Estimates, from a fitted model

Co1.1Cr0.9FeGe's room-temperature ML-estimated hardness H is 454 HV.